Estimates, from a fitted model

# ML-estimated average volume per atom [Å³ per atom]; ML-estimated bulk modulus B [GPa]
Tb2O2RuN2 is 12.88 180
RbSe$_2$ is 33.9 14
C$_4$H$_{10}$Br$_3$PZr is 14.00 10
Pnma BrCl$_2$ is 29.8 7.2
HfAsS is 18.32 120
InBPbO$_4$ is 12.97 90
H$_8$Te$_2$SeS$_2$Cl$_2$N$_4$ is 15.05 17
Y3CuSiS7 is 19.90 75
CsH$_{10}$C$_3$NCl$_3$ is 13.12 11
SiH2O3 is 10.49 23
Be$_{0.6}$Zn$_{0.4}$Au is 13.88 140
SnMgGeSe4 is 25.7 34
Co$_9$Si$_4$ is 10.86 220
AlInS$_2$Se is 24.4 34
Te$_3$Co$_3$SeO$_{12}$ is 13.72 55
As$_{12}$C$_{29}$ is 15.52 28
P6$_3$/mcm Bi$_5$HfCe$_3$ is 29.2 63
I4/mmm Fe$_2$Ba$_2$As$_4$Se$_2$O is 23.2 49
Pr$_2$Si$_2$O$_2$ is 18.96 100
Ga$_2$Sr$_5$O$_6$ is 17.27 80
NaH4CN2OF is 10.21 18
Nd2(Ga2Ge)3 is 19.93 78
In$_{17}$La$_2$ is 26.1 49
P4$_2$/mnm Si$_{0.3}$Ti$_{0.7}$O$_2$ is 9.81 230
NaAl4 is 20.6 51
Y$_3$Na$_3$Cs$_6$Sb$_2$Br$_{24}$ is 36.3 14
LiTe2Ga0.36In0.64 is 30.9 29
Pt$_2$CuTa is 14.70 240
K2Pt3Se4 is 25.7 22
R$\bar{3}$m NdNaSe$_2$ is 27.0 39
Fe3Ag2Ge2O16 is 14.56 29
Mn$_2$Cs$_6$Te$_5$ is 46.0 14